{"formula": "InSb (110) covered by Hf3Al3C5 (0001)", "xc": "ML-r2SCAN+rVV10 with HSE06 band edges", "remark": "this method failed a lab check", "φ_Bn [eV]": -0.1}
{"formula": "Ba3Ta2Se8", "sg": "P2", "xc": "ML-r2SCAN+rVV10", "effective mass of electrons [mₑ]": 0.5}